# Machine-learning estimates for real and hypothetical materials

Compound, Theory, Electron barrier [eV]
Sc(0001) bonded to Hf-terminated SrHfO3(101), ML-r²SCAN+rVV10 with HSE06 band edges, 1.23
Rh(001) bonded to LaOBr(001), ML-r²SCAN+rVV10 with HSE06 band edges, 1.69
Mo(110) bonded to HfSiO4(101), ML-r²SCAN+rVV10 with HSE06 band edges, 2.97
Ir(111) on ZnWO4(010) (wolframite structure), ML-r²SCAN+rVV10 with HSE06 band edges, 0.87